Machine-learning estimates for known or invented materials

With ML-r2SCAN+rVV10 and HSE06, we obtain for C4H4TiN8O2 in Cm a static dielectric constant of 6.9.
Calculations on Mg3HgS4 in Pmn21 with ML-r2SCAN yield a static dielectric constant of 8.2.
Calculations on ScAlGa2Mo4O12 in Cc with ML-r2SCAN yield a static dielectric constant of 11.5.
Calculations on K5Al4Si4O16F in I-4 with ML-r2SCAN yield a static dielectric constant of 5.45.